# Estimates from a network trained on simulations for possibly hypothetical materials (not simulated directly)

At the ML-r2SCAN level, Hf₄CdSiC₂ [P6̄m2, No. 187] shows an interband ε2 (2 eV) of 15.3. At the ML-r2SCAN level, mercury niobium cobalt boride (Hg₂NbCo₅B₂) [P4/mbm, No. 127] shows an interband ε2 (2 eV) of 25.6. According to ML-r2SCAN, Ti₃CIn₂ [Immm, No. 71] has an interband ε2 (2 eV) of 19.7. At the ML-r2SCAN level, SeCr₂C₂ [I4/mmm, No. 139] shows an interband ε2 (2 eV) of 15.1. At the ML-r2SCAN level, V₂Cu₂P₄PdAu [Pm, No. 6] shows an interband ε2 (2 eV) of 20.7. At the ML-r2SCAN level, intermetallic SrRh₂Zn₂Mn [P4/mmm, No. 123] shows an interband ε2 (2 eV) of 18.1. At the ML-r2SCAN level, intermetallic Y₆CuSn₂ [P4₂/mnm, No. 136] shows an interband ε2 (2 eV) of 14.0. According to ML-r2SCAN, calcium hafnium nitride (CaHf₃N₄) [P6₃/mmc, No. 194] has an interband ε2 (2 eV) of 2.65.